Machine-learning estimates, not calculations

According to estimated r²SCAN+rVV10, hexagonal titanium (10$\bar{1}$1) on orthorhombic Sr$_2$SnS$_4$ (100) (remark: this method failed a lab check: work of separation) has a work of separation of 2.3 J m⁻².

At the estimated r²SCAN+rVV10 level, face-centered cubic palladium (100) on cubic strontium fluoride (110) (remark: this method failed a lab check: work of separation) shows a work of separation of 0.7 J m⁻².

At the estimated r²SCAN+rVV10 level, cubic carbon (111) on orthorhombic LaAsTe (001) shows a work of separation of 2 J m⁻².

At the estimated r²SCAN+rVV10 level, B2 PrHg (110) on monoclinic zinc diarsenide (100) (remark: this method failed a lab check: work of separation) shows a work of separation of 1.4 J m⁻².

According to estimated r²SCAN+rVV10, tetragonal CoPt (001) on orthorhombic bismuth indate (100) (remark: this method failed a lab check: work of separation) has a work of separation of 2 J m⁻².

According to estimated r²SCAN+rVV10, fcc copper (111) on trigonal Hf$_2$N$_2$S (0001) (remark: this method failed a lab check: work of separation) has a work of separation of 1.7 J m⁻².

At the estimated r²SCAN+rVV10 level, oP$_{10}$-CrB$_4$ (100) on cubic tantalum carbide (100) shows a work of separation of 3.5 J m⁻².

According to estimated r²SCAN+rVV10, cubic lanthanum (100) on cubic SrTl (100) has a work of separation of 1.9 J m⁻².

At the estimated r²SCAN+rVV10 level, tetragonal CoGa$_3$ (001) on tetragonal TaMoN (001) shows a work of separation of 1.9 J m⁻².

According to estimated r²SCAN+rVV10, body-centered cubic molybdenum (100) on cubic aluminum phosphide (110) (remark: this method failed a lab check: work of separation) has a work of separation of 3.4 J m⁻².

At the estimated r²SCAN+rVV10 level, hexagonal thulium (10$\bar{1}$0) on high-temperature barium germanate (001) (remark: this method failed a lab check: work of separation) shows a work of separation of 1.6 J m⁻².

At the estimated r²SCAN+rVV10 level, cubic scandium trialuminide (111) on cubic LaMg (110) shows a work of separation of 2 J m⁻².

At the estimated r²SCAN+rVV10 level, Pm-3m ThTe(110) on P63mc MoN(10-10) shows a work of separation of 3 J m⁻².

According to estimated r²SCAN+rVV10, cubic antiperovskite Sr$_3$BiN (110) on cubic SrN$_2$O$_6$ (110) has a work of separation of 0.9 J m⁻².

At the estimated r²SCAN+rVV10 level, Os(0001) on Sr-ended SrZrO3(101) (orthorhombic perovskite structure) (remark: this method failed a lab check: a work of adhesion's change between two substrates) shows a work of separation of 0.9 J m⁻².

At the estimated r²SCAN+rVV10 level, P-6m2 ZrTe(10-10) on P63mc MgTe(11-20) (remark: this method failed a lab check: work of separation) shows a work of separation of 0.2 J m⁻².